Estimates, from a fitted model

Columns: ML-estimated volume per atom [Å³]; ML-estimated energy of formation [eV/atom]
CrAg2TeO6, 12.5 -1.2
Sc3Ho2I3O12, 14.6 -2.6
KNiPb2, 28 -0.16
NaCa3SbO6 (R-3c), 12.9 -2.7
TlSnN, 21 0.14
SmSnCu2 (Fm-3m), 18.8 -0.48
La0.87Sr0.13CoO3, 11.3 -2.6
AsSeNa9O2, 20 -1.1
Ti2Te2Sb, 24 -0.74
AgNdO2, 18.2 -2.4
Pb0.69Sn0.31Se, 28 -0.47
PH7Sn3SeN2O4, 13.6 -0.8
WRu2O6 (P-1, #2), 10.7 -1.5
Ca2KN2F, 17.6 -1.6
CoBaH7BrN2O6, 11.3 -1.1
Ba2Mn2Si5HO15, 13.1 -2.9
C8H16CoIS4, 11.8 -0.07
Ba1.99Ca0.01NiWO6 (I4/m), 13.1 -2.6
PrHMoO5, 13.0 -2.5
Ta3Al, 17.4 -0.16
Y4H6C15Br6N18, 16.6 -0.26
Mo9P2O31, 13.5 -2.0
Ti7ReY3, 21 -0.11
K3.6Rb0.4ZnW3O12, 17.4 -2.3